Surrogate-model predictions

- 4H-SiC, interstitial oxygen beside a germanium atom occupying a carbon site: ML-predicted HSE06 binding energy when E_F lies at the valence band's top 0.91 eV
- monoclinic HfO2 (P21/c), substitutional Ta on the Hf site paired with substitutional Li on the Hf site at nearest-neighbour distance: surrogate HSE06 complex binding energy with E_F at the conduction band's bottom -0.29 eV
- diamond-cubic Ge (Fd-3m), Ag-on-Ge substitution directly beside C on the Ge sublattice: estimated HSE06 binding energy (positive if they attract) (Ag_Ge(-2) + C_Ge(0) → Ag_Ge–C_Ge(-2)) 0.63 eV
- α-Al2O3, Zn-on-Al substitution adjacent to the Sn_Al substitutional defect: ML-estimated HSE06 Fermi-level-dependent binding energy at the conduction band's bottom -0.3 eV
- bixbyite In2O3 (Ia-3), Be on the In site next to a F atom occupying an O site: ML-predicted HSE06 complex binding energy, Be_In(0) + F_O(+1) → Be_In–F_O(+1) 0.5 eV
- β-Ga2O3, As on Ga's site next to La on Ga's site: estimated HSE06 binding energy with pair and constituents neutral 0.25 eV
- silicon, interstitial N with the Fe interstitial as its nearest neighbour: surrogate HSE06 binding energy of the pair in charge state 0 1.46 eV
- wurtzite GaN (P63mc), extra, interstitial O atom beside a F interstitial: ML-HSE06 binding energy of the pair in charge state 0 1.31 eV
- hexagonal BN, interstitial F immediately neighbouring one As atom in place of a host N atom: ML-HSE06 binding energy with the Fermi level at the valence band's top 2.31 eV
- alpha-quartz SiO2, nearest-neighbour pair of one Zn atom in place of a host Si atom and Be occupying one Si site: ML-estimated HSE06 Fermi-level-dependent binding energy at the valence band's top 1.61 eV
- zinc-blende GaP, Al atom occupying a Ga site beside substitutional Ag on the Ga sublattice: estimated HSE06 binding energy (positive if they attract) (Ag_Ga(-1) + Al_Ga(0) → Ag_Ga–Al_Ga(-1)) 0.07 eV
- beta-Si3N4 (P63/m), B-on-Si substitution in the first coordination shell of Ta at a site normally held by Si: ML-predicted HSE06 binding energy of the pair in charge state -2 -0.08 eV